None of the values below was calculated or measured; each is a machine-learned estimate of what the named method would yield. Some random noise has been added.

For a dopant-vacancy complex of composition Se2GaV in Si, we find the surrogate HSE06 total association energy (energy released when the vacancy and all dopants come together, all species neutral) to be 6.56 eV.
Our surrogate HSE06 estimate of the binding energy (drop in energy from two distant neutral defects to one neutral pair) for substitutional Y on the Si site paired with a single Ta interstitial at nearest-neighbour distance in Si (Fd-3m) is about 2.41 eV.
With surrogate HSE06, the pair binding strength (energy by which the neutral pair lies below its separate neutral constituents) for the Al_Ge substitutional defect next to Ag at an interstitial site in Ge is about 1.3 eV.
At the surrogate HSE06 level, the binding energy (energy released when two neutral defects form a neutral pair) for silicon containing the Co interstitial and a single Cu interstitial as nearest neighbours is 0.7 eV.
With surrogate HSE06, the pairwise binding energy for the Pt-on-Si substitution and the Nb_i defect in adjacent positions in the SiGe, ordered as zinc blende (the real alloy is random) lattice (remark: all defects neutral) is about 2.1 eV.
The entry for a vacancy with three Al on neighbouring lattice sites in Si (Fd-3m) after capturing interstitial Cu records the surrogate HSE06 capture energy (drop in energy on adding one neutral interstitial to the neutral cluster) as about 2.1 eV.
The value we adopt for the surrogate HSE06 pair binding energy (energy of the isolated neutral defects minus that of the neutral pair) of Re substituting for Si paired with a vacancy left by a missing Si atom at nearest-neighbour distance in SiGe, ordered as zinc blende (the real alloy is random) is 0.4 eV.
The surrogate HSE06 value of the complex binding energy (sum of the two neutral formation energies minus that of the neutral pair) for SiGe with an extra W atom between lattice sites sitting right next to W on the Si sublattice is 1.9 eV.
With the surrogate HSE06 functional, the binding energy (separated minus paired, all defects neutral) for W at an interstitial site and an interstitial W atom side by side in SiGe works out to 1.1 eV.
Entry for Zn substituting for Si and substitutional Co on the Si site on neighbouring sites in silicon: surrogate HSE06 complex binding energy (sum of the two neutral formation energies minus that of the neutral pair) = about 0.7 eV.
